Estimates, from a fitted model

For each compound: ML-estimated energy gap [eV]; ML-estimated maximum zone-centre phonon frequency [cm⁻¹]; ML-estimated bulk modulus [GPa]; ML-estimated Debye temperature [K]
ordered Ba0.5Sr0.5Al2O4: 6.43, 940, 90, 473
Mg0.8Zn1.2BiPO6: 3.63, 1100, 90, 374
Fe1.7658Co0.1962V0.0228O3: 2.06, 680, 200, 562
Cs1.9Rb0.1PtBr6: 1.83, 240, 12, 113
AgB1.84S4O16N0.16: 2.38, 1600, 24, 298
Pb3Ag1.6Cu0.4Sn2Se8: 0.85, 200, 36, 160
KAsS2: 2.23, 400, 15, 188
Li0.02Ag0.98GaSe2: 1.79, 280, 52, 201
RbLi2Sb: 1.42, 370, 18, 222
SmCdAgTe3 (Cmcm): 1.15, 150, 38, 166
AsPb2Cl2N1.5O1.5: 2.90, 1100, 34, 182
Mg(ScTe2)2: 1.22, 270, 44, 209
Mo0.82S0.43W0.18Se1.57: 1.69, 420, 50, 262
CsGaH4: 5.82, 1800, 9, 161
Zn0.5Ga0.15P0.5S0.85: 2.19, 470, 59, 334
Hg3Bi1.8Sb0.2S2Cl8: 3.21, 350, 24, 139
EuSb2ClO4: 2.15, 650, 68, 280
PtS1.97Te0.03: 0.92, 350, 50, 247
Li3CaMnN2.9C0.1: 1.32, 1000, 75, 554
Sr11W4O23: 3.61, 820, 120, 376
Cs0.36TaAg2.64S4 (#31): 2.49, 430, 22, 145
Tl4GeSe4: 1.41, 250, 19, 113
Ba2As1.6Bi0.4Se5: 1.28, 280, 31, 189
S3Ge: 2.74, 480, 14, 217
Zn3CuPtI6O20: 2.33, 840, 40, 248
CsSnIF2: 3.15, 340, 15, 130
La3PdI11: 1.86, 190, 17, 124
ZnAlAsS0.96Se0.04 (#160): 2.50, 410, 74, 348
BiTeCl0.4F0.6: 0.69, 250, 31, 145
Sc2CdO4: 4.60, 640, 170, 486
K3Na8MgMo6N2O36: 3.33, 1200, 34, 315
Mg2Si0.9Ge0.1O4: 7.88, 960, 140, 757